ML estimates for materials that may not exist

monoclinic Ag1 In1 Mg1 S3 (space group Cm, No. 8) | ML-r²SCAN+rVV10 and r²SCAN | single-crystal elastic constant C44 19.2 GPa